# A fitted model's guesses (not calculations)

When Bi2Si2O7 (2 0 -1) in #12 is calculated with ML-r2SCAN meta-GGA, the surface energy is 0.52 J/m^2.

We ran ML-HSE06 + spin-orbit coupling on the junction between GaAs1−xPx (x = 0.125) and AlP, coherently strained to (110)-oriented GaAs (remark: this method failed a lab check) and found that its conduction band offset of AlP with respect to GaAs0.875P0.125 is -0.25 eV.

We ran an ML model of a calculation of effective masses (r²SCAN on HSE06's structure, without spin-orbit coupling) on magnesium tin selenide (MgSnSe2) in #166 and found that its avg. m_h* is 0.269 m_0.

We ran ML-r2SCAN meta-GGA on Ca2Cu2Au intermetallic in #71 and found that its shear modulus μ is 24.5 GPa.

We ran ML-r²SCAN+rVV10 on HS2IO8 in P21/c and found that its electron effective mass is 3.4 m_0.

We ran ML-r²SCAN+rVV10 with HSE06 band edges on a Rh(001) coating on LaScO3(100) and found that its electron injection barrier is 2.67 eV.

We ran ML-r²SCAN with HSE06 band edges on PtSn2 on Si(111) (remark: this method failed a lab check) and found that its electron injection barrier is 0.73 eV.

We ran ML-r2SCAN meta-GGA on U2Co2In in P4/mbm and found that its formation energy per atom is -0.08 eV per atom.